Rough figures, taken from calculations and perturbed at random.

With approximate r²SCAN+rVV10 with HSE06 band edges, the E_F − E_v at the interface for cubic SrPd2 (110) on a cubic GaN (110) substrate (remark: this method failed a lab check: a barrier's change between two metals on one substrate) is 2.2 eV.
Using approximate r²SCAN with HSE06 band edges, we find that the E_F − E_v at the interface for a film of crystalline ZrN on HfO2, with 4.5 O/nm² at the interface (remark: a learned potential made the glass; doubtful) is about 3.60 eV.
If you need the E_F − E_v at the interface for single-layer MoTe2/Pt (111) (remark: this method failed a lab check: a barrier's change between two contacts, against spectra), approximate r²SCAN+rVV10 with HSE06 band edges gives about 0.56 eV.
For tetragonal CuAu (101) on a monoclinic ZrO2 (110) substrate (remark: this method failed a lab check: a barrier's change between two metals on one substrate), approximate r²SCAN+rVV10 with HSE06 band edges gives the E_F − E_v at the interface as 3.37 eV.
This section concerns ZrSi2 on Si(110), with segregated Bi (remark: this method failed its lab check), whose E_F − E_v at the interface in approximate r²SCAN with HSE06 band edges is 0.3 eV.
Note that the approximate r²SCAN with HSE06 band edges E_F − E_v at the interface for the 4H-SiC (0001)–Pd3P interface (remark: this method failed its lab check) is 1.51 eV.
For the InAlP2 (110)–Gd interface (remark: this method failed a lab check: a barrier's change between two contacts on one III–V crystal; this method failed a lab check: a barrier's change between two nitrides or other such compounds on Si or Ge; 4f levels left out), the E_F − E_v at the interface at the approximate r²SCAN with HSE06 band edges level of theory is about 1.82 eV.
Within the approximate r²SCAN with HSE06 band edges approximation, the E_F − E_v at the interface for largely disordered NbTl on amorphous ZrO2 with 2 O/nm² between them (remark: a learned potential made the glass; doubtful) takes the value about 3.76 eV.
Based on approximate r²SCAN with hybrid band edges, the valence band offset (barrier for holes from WS2 into Si0.9Hf0.1O2) for amorphous Si0.9Hf0.1O2 on monolayer WS2 (remark: a learned potential made the glass; this method failed its lab check) is estimated at about 3.7 eV.
Here the E_F − E_v at the interface for the AlGaN2 (0001)–ZrVSi interface (remark: this method failed its lab check) is given by approximate r²SCAN with HSE06 band edges as 3.49 eV.
The approximate r²SCAN with HSE06 band edges number for the E_F − E_v at the interface of Ni2Si on Si(111), with segregated Zr (remark: this method failed its lab check) is 0.9 eV.
As for a film of Os3W on SiO2 (remark: a learned potential made the glass; doubtful), the E_F − E_v at the interface with approximate r²SCAN with HSE06 band edges comes out at about 4.63 eV.
Note on the 4H-SiC (0001)–TiSi interface (remark: this method failed its lab check): E_F − E_v at the interface with approximate r²SCAN with HSE06 band edges is 2.00 eV.
Entry for amorphous Sc0.7Mg0.3O0.82N0.35 on monolayer WS2 (remark: a learned potential made the glass; this method failed its lab check): approximate r²SCAN with hybrid band edges valence band offset (barrier for holes from WS2 into Sc0.7Mg0.3O0.82N0.35) = about -0.8 eV.
